Surrogate-model predictions

Compound  Space group  System  Method  Complex binding energy (energy cost of separating the pair) for Cu_Ga (q = -1) + Sc_Ga (q = 0) -> (Cu_Ga–Sc_Ga) (q = -1) [eV]
wurtzite GaN  P6_3mc  scandium–copper complex (ScGa–CuGa)  ML-hybrid DFT (HSE06)  0.08